ML-r²SCAN+rVV10 predicts that Cs2TeBr6 (111) [Fm-3m]/Cu3TaSe4 (100) [P-43m] (remark: this method failed a lab check) has a work of separation (WoS) of 0.47 J/m2.
ML-r²SCAN+rVV10 gives NbN (100) [Fm-3m]/AlAs (110) [F-43m] (remark: this method failed a lab check) a work of separation (WoS) of 1.06 J/m2.
ML-r²SCAN+rVV10 gives GdVO4 (100) [I4_1/amd]/Cu (100) [Fm-3m] (remark: this method failed a lab check) a work of separation (WoS) of 1.06 J/m2.
ML-r²SCAN+rVV10 predicts that Cu (100) [Fm-3m]/RbCl (110) [Fm-3m] (remark: this method failed a lab check) has a work of separation (WoS) of 0.45 J/m2.
ML-r²SCAN+rVV10 gives BaAgSb (10-10) [P6_3/mmc]/ZnGeP2 (110) [I-42d] (remark: this method failed a lab check) a work of separation (WoS) of 0.68 J/m2.
ML-r²SCAN+rVV10 gives Ta3S2 (010) [Aem2]/Zr5Al3C (10-10) [P6_3/mcm] (remark: this method failed a lab check) a work of separation (WoS) of 1.45 J/m2.
ML-r²SCAN+rVV10 gives SnO2 (110) [P4_2/mnm]/ScPdSb (110) [F-43m] (remark: this method failed a lab check) a work of separation (WoS) of 1.91 J/m2.
ML-r²SCAN+rVV10 gives Ba2CaWO6 (101) [I4/m]/CsO (010) [Immm] (remark: this method failed a lab check) a work of separation (WoS) of 0.95 J/m2.
ML-r²SCAN+rVV10 predicts that HoRh (111) [Pm-3m]/PdSi (011) [Pnma] (remark: this method failed a lab check) has a work of separation (WoS) of 3.68 J/m2.
ML-r²SCAN+rVV10 gives Pt (111) [Fm-3m]/Pm (0001) [P6_3/mmc] (remark: this method failed a lab check) a work of separation (WoS) of 4.76 J/m2.
ML-r²SCAN+rVV10 gives Ca4As2O (001) [I4/mmm]/CuInSe2 (103) [I-42d] (remark: this method failed a lab check) a work of separation (WoS) of 0.91 J/m2.
ML-r²SCAN+rVV10 gives CaF2 (111) [Fm-3m]/ZnSe (111)B [F-43m], lattice match 2 (remark: this method failed a lab check) a work of separation (WoS) of 0.47 J/m2.
ML-r²SCAN+rVV10 gives IrGe (001) [Pnma]/Ta5N6 (0001) [P6_3/mcm] (remark: this method failed a lab check) a work of separation (WoS) of 2.96 J/m2.
ML-r²SCAN+rVV10 gives ErNiSb (110) [F-43m]/Ca2AsI (10-11) [R-3m] (remark: this method failed a lab check) a work of separation (WoS) of 0.93 J/m2.
ML-r²SCAN+rVV10 predicts that Mo2C (010) [Pbcn]/TaN (100) [Fm-3m], lattice match 2 (remark: this method failed a lab check) has a work of separation (WoS) of 4.14 J/m2.
ML-r²SCAN+rVV10 predicts that ZrMo2 (110) [Fd-3m]/Cu (111) [Fm-3m], lattice match 2 (remark: this method failed a lab check) has a work of separation (WoS) of 3.69 J/m2.
ML-r²SCAN+rVV10 predicts that AuZn (100) [Pm-3m]/CuGaSe2 (101) [I-42d] (remark: this method failed a lab check) has a work of separation (WoS) of 1.23 J/m2.
ML-r²SCAN+rVV10 predicts that WB2 (0001) [P6_3/mmc]/Zr5Al3C (10-10) [P6_3/mcm] (remark: this method failed a lab check) has a work of separation (WoS) of 4.55 J/m2.
ML-r²SCAN+rVV10 gives Ba2ZrO4 (001) [I4/mmm]/LaAlO3 (100) [Pm-3m] (remark: this method failed a lab check) a work of separation (WoS) of 2.68 J/m2.
ML-r²SCAN+rVV10 predicts that Cmcm NbB(010) on P-6m2 WC(10-10) (remark: this method failed a lab check) has a work of separation (WoS) of 5.52 J/m2.
ML-r²SCAN+rVV10 predicts that NaMgF3 (001) [Pnma]/GdVO4 (110) [I4_1/amd] (remark: this method failed a lab check) has a work of separation (WoS) of 1.35 J/m2.
ML-r²SCAN+rVV10 predicts that NiSi (001) [Pnma]/InVO4 (011) [Cmcm] (remark: this method failed a lab check) has a work of separation (WoS) of 1.75 J/m2.
ML-r²SCAN+rVV10 gives In (110) [I4/mmm]/GaAs (110) [F-43m] (remark: this method failed a lab check) a work of separation (WoS) of 0.82 J/m2.
ML-r²SCAN+rVV10 gives Lu (0001) [P6_3/mmc]/CdS (100) [F-43m], lattice match 2 (remark: this method failed a lab check) a work of separation (WoS) of 3.12 J/m2.
ML-r²SCAN+rVV10 predicts that V2AlC (0001) [P6_3/mmc]/ZnS (100) [F-43m], lattice match 2 (remark: this method failed a lab check) has a work of separation (WoS) of 3.06 J/m2.
ML-r²SCAN+rVV10 gives Fe2B (101) [I4/mcm]/Co (10-10) [P6_3/mmc] (remark: this method failed a lab check) a work of separation (WoS) of 4.43 J/m2.
ML-r²SCAN+rVV10 predicts that TaSi2 (10-11) [P6_422]/MgAs4 (101) [P4_12_12] (remark: this method failed a lab check) has a work of separation (WoS) of 1.56 J/m2.
ML-r²SCAN+rVV10 gives Li2Te (111) [Fm-3m]/Na2Te (111) [Fm-3m], lattice match 2 (remark: this method failed a lab check) a work of separation (WoS) of 0.45 J/m2.
ML-r²SCAN+rVV10 predicts that BaMoO3 (100) [Pm-3m]/Ti2C (110) [Fd-3m], lattice match 3 (remark: this method failed a lab check) has a work of separation (WoS) of 3.80 J/m2.
ML-r²SCAN+rVV10 predicts that Sc3InN (110) [Pm-3m]/HfO2 (100) [P4_2/nmc] (remark: this method failed a lab check) has a work of separation (WoS) of 2.08 J/m2.
ML-r²SCAN+rVV10 gives BaPdS2 (010) [Cmcm]/ZnAs (001) [Pbca] (remark: this method failed a lab check) a work of separation (WoS) of 0.58 J/m2.
ML-r²SCAN+rVV10 gives YCo5 (0001) [P6/mmm]/Lu2Si2O7 (110) [C2/m], lattice match 2 (remark: this method failed a lab check) a work of separation (WoS) of 1.41 J/m2.